Output of a DFT surrogate for possibly hypothetical materials

| Compound | Symmetry | Case | Theory | Remark | (1+/0) donor level above the valence band [eV] |
|---|---|---|---|---|---|
| SrO2 | C2/c | interstitial H | ML-HSE06 | further charges may be stable | 1.01 |
| Li8N2Se | I41md | N vacancy | ML-r2SCAN with HSE06 band edges | further charges may be stable | 2.97 |
| Ga4YN5 | Cmc21, No. 36 | Y-on-Ga antisite (Y_Ga) | ML-DD-RSH-CAM | further charges may be stable | 0.30 |
| MgGeAs2 | I-42d, No. 122 | Sb-for-Ge substitution (Sb_Ge) | ML-r2SCAN with HSE06 band edges | further charges may be stable | 1.34 |
| Al2MgS4 | R-3m, No. 166 | Co-for-Mg substitution (Co_Mg) | ML-DD-RSH-CAM | further charges may be stable | 0.82 |
| BaYAgS3 | Cmcm | S vacancy | ML-HSE06 | further charges may be stable | 1.38 |
| Mn3N4 | P63/m | N on Mn's site | ML-HSE06 | further charges may be stable | 0.81 |
| WMg2Se4 | I-42m, No. 121 | Mg interstitial (Mg_i) | ML-HSE06 | further charges may be stable | 1.38 |
| In7AlP8 | F-43m | P on In's site | ML-HSE06 | further charges may be stable | 1.21 |
| GaAgS2 | I-42d, No. 122 | S interstitial (S_i) | ML-HSE06 | further charges may be stable | 0.39 |
| NdPS | Pnma, No. 62 | F-for-S substitution (F_S) | ML-r2SCAN with HSE06 band edges | further charges may be stable; 4f levels left out | 0.73 |
| Nb2Ba2O7 | Cmc21, No. 36 | F-for-O substitution (F_O) | ML-r2SCAN with HSE06 band edges | further charges may be stable | 3.74 |
| C4H6N8O8 | P21, No. 4 | O interstitial (O_i) | ML-r2SCAN with HSE06 band edges | further charges may be stable | 0.96 |
| AlZn3AgS5 | P1, No. 1 | Zn-on-Ag antisite (Zn_Ag) | ML-r2SCAN with HSE06 band edges | further charges may be stable | 3.14 |
| NbGaO4 | C2/m, No. 12 | Mn-for-Nb substitution (Mn_Nb) | ML-DD-RSH-CAM | further charges may be stable | 1.02 |
| BeCl2 | Ibam, No. 72 | Cu-for-Be substitution (Cu_Be) | ML-r2SCAN+rVV10 with HSE06 band edges | further charges may be stable | 0.77 |